Surrogate-model predictions

formula	symmetry	case	theory	remark	result
SiC	P63mc	diffusion of C-site Cd via C vacancies, 4H, q = -2	ML-predicted r2SCAN	-	migration barrier 4.04 eV
ferroelectric orthorhombic HfO2	-	substitutional La on the Hf site next to substitutional P on the Hf site	ML-predicted HSE06	shallow levels aren't counted	E(2+/+) - E_VBM 0.55 eV
tetragonal TiSrO3	-	substitutional Y on the Ti site next to interstitial Be	surrogate HSE06	-	binding energy E_b for Fermi level at the host's own trapped hole's level (> 0 is attractive) -0.05 eV
rutile TiO2	P42/mnm	substitutional Zn on the Ti site next to interstitial F	estimated HSE06	-	binding energy E_b for Zn_Ti^0 + F_i^+ -> (Zn_Ti-F_i)^+ (> 0 is attractive) 0.62 eV
2H-WSe2	-	substitutional Be on the W site next to substitutional Ti on the W site	ML-predicted HSE06	-	binding energy E_b for Be_W^2- + Ti_W^- -> (Be_W-Ti_W)^3- (> 0 is attractive) -0.52 eV
cadmium telluride (CdTe)	F-43m	diffusion of Cd-site Nb via Cd vacancies, zinc-blende, q = +1	ML-predicted HSE06	-	migration barrier 1.57 eV
diamond cubic Si	-	interstitial Cl next to interstitial Fe	ML-predicted HSE06	-	binding energy E_b for Cl_i^+ + Fe_i^+ -> (Cl_i-Fe_i)^2+ (> 0 is attractive) 0.01 eV
Ge-I	-	interstitial Cu next to interstitial H	ML-estimated HSE06	-	binding energy E_b for Cu_i^+ + H_i^- -> (Cu_i-H_i)^0 (> 0 is attractive) 1 eV
h-BN	-	substitutional As on the N site next to substitutional Si on the N site	ML-estimated HSE06	-	binding energy E_b for As_N^0 + Si_N^0 -> (As_N-Si_N)^0 (> 0 is attractive) 0.81 eV
zirconium nitride (ZrN)	Fm-3m	diffusion of Zr-site B via Zr vacancies, rock-salt	ML-predicted r2SCAN	-	migration barrier 3.06 eV
low quartz (SiO2)	-	substitutional As on the O site next to substitutional Ge on the Si site	surrogate HSE06	-	binding energy E_b for As_O^2+ + Ge_Si^0 -> (As_O-Ge_Si)^2+ (> 0 is attractive) 1.44 eV
rutile GeO2	P42/mnm	substitutional Te on the O site next to a vacancy on the O sublattice	estimated HSE06	-	binding energy E_b for p-type limit, E_F = E_v (> 0 is attractive) -0.86 eV